Neural-network predictions (not calculations).

Within ML-r²SCAN+rVV10, a-W₅₇Sb₄₃ (2.469 g/cm3) (remark: a learned potential made the glass; the potential biases the coordination) is found to have a mean coordination of 5.8.